All results below come from a machine-learned surrogate that estimates what the named method would give; none is a calculation or measurement. Some random noise has been added.

Based on ML-estimated HSE, the binding energy (positive if they attract) (between neutral defects) for As on O's site next to interstitial Au in α-quartz SiO2 (P3221) is estimated at 1.2 eV.
Density functional theory with ML-estimated r²SCAN puts the bulk-to-interface segregation energy for interstitial nickel at the interface that Si(001) forms with Ta0.7La0.3O2.2 (remark: an idealized interface; a learned potential made the glass) at about -0.2 eV.
System: Ru(0001) on SnO2(110) with 10.9 atoms/nm² of boron trapped beneath the film (remark: this method failed a lab check: a work of adhesion's change between two substrates); functional: ML-estimated r2SCAN+rVV10; relaxed separation work: about 2.8 J m⁻².
Modelling the Va(Hf)-Cu(Hf) complex in HfSiO4 (I41/amd) with ML-estimated HSE, one finds that the binding energy (positive if they attract) (between neutral defects) is about 0.0 eV.
We report the ML-estimated r²SCAN segregation energy per atom (most stable interface position minus a position inside the semiconductor) for an interstitial chlorine atom at the interface between Nb4N5 (relaxed from COD 1539323) and Si(001) (remark: an idealized interface) as -3.64 eV.
The ML-estimated r²SCAN data give the interface segregation energy (lowest-energy interface site minus semiconductor bulk site) for an interstitial copper atom at the boundary between SiGe(001) and a film of Nb3Au (remark: an idealized interface) as about -1.8 eV.
The ML-estimated HSE functional places the binding energy (positive if they attract) (between neutral defects) for the Bᵢ–Nb_Ge pair in zinc blende SiGe (F4̄3m, No. 216, modeled as an ordered alloy) at 1.7 eV.
Turning to the Ba(110)/TiN(110) stack with hydrogen at a dose of 8.9e14 cm^-2 between the layers (remark: this method has passed no lab check, and failed one on pairs that react), the ML-estimated r2SCAN+rVV10 work of separation after relaxation amounts to about 2.56 J m⁻².
The predicted dopant segregation energy for an interface between PrYO3 and Ge(001) containing a single carbon interstitial (remark: an idealized interface; a learned potential made the glass), using ML-estimated r²SCAN, is about -1.8 eV.
When a native Zr interstitial neighboring Nb at an interstitial site (Zr_i–Nb_i) in monoclinic zirconia is treated with ML-estimated HSE, the pairing energy (neutral pair from neutral constituents, > 0 is attractive) is -0.5 eV.
When the manganese interstitial at the TiN/Si(001) interface (remark: an idealized interface) is treated with ML-estimated r²SCAN, the solute segregation energy (energy with the dopant at its preferred interface site less that with it in the semiconductor) is -2.6 eV.
With exchange and correlation described by ML-estimated r²SCAN, the relaxed separation work for the Re(0001)/Hf-terminated SrHfO3(010) interface with 2/3 ML of fluorine (remark: not checked against measurements) is 1.4 J m⁻².
With exchange and correlation described by ML-estimated HSE, the incremental interstitial binding energy for one niobium atom in an interstitial position attached to the vacancy-centred As2V cluster in diamond cubic Si (Fd-3m) (remark: all defects neutral) is 2.2 eV.
